Neural-network predictions for real and hypothetical materials.

Compound	Symmetry	Method	Bulk modulus B_0 [GPa]
kutnohorite CaMn(CO3)2	-	ML-r²SCAN+U	97
monoclinic hafnium niobium boride (HfNb5B6)	C2/m	ML-DFT-r2SCAN	257
tetragonal Ba-Zn-Ga compound Ba2Zn5Ga3	P-4m2	ML-DFT-r2SCAN	50.5
cubic lanthanum holmium scandium nitride (La3Ho3ScN8)	Fm-3m	ML-r²SCAN+rVV10	150